Learned estimates of DFT results for known or invented materials:

Calculations on Mg at the In position (Mg_In) in In3AlAs4 (P-43m, No. 215) with an ML model of the study of a defect (r2SCAN+rVV10, against HSE06's band edges) (remark: further charges may be stable) yield a defect's formation energy in mid-gap, under the growth that favours it of 0.42 eV.